Estimates, from a fitted model

# ML-estimated elastic constant c13 [GPa]; ML-estimated modulus of compression [gigapascals]; ML-estimated characteristic Debye temperature [K]
KGaBi2Te3Se2: 15 27 160
Al-Ir-Pd compound AlIrPd: 160 220 300
zirconium cerium oxide Zr0.96Ce0.04O2: 74 170 560
barium bismuth fluoride BaBiF: 31 42 170
Zn-Co compound Zn0.2Co0.8: 110 160 400
titanium niobium boride Ti0.4Nb0.6B1.97: 150 270 960
Ir-W compound Ir2W: 210 360 430
Zr-Hf compound Zr0.2Hf0.8: 69 100 230
Ba3TiTe5: 23 30 170
Si2Pd: 120 140 350
Fe2Cu3Br9Cl3: 10 15 150
Ge0.6Sn0.4: 42 63 280
PrSn4: 46 55 200
F2Pr0.15Xe0.85: 9 15 150
thallium mercury gold chloride Tl2Hg3Au2Cl14: 12 17 120
Sr3S2O7: 35 57 360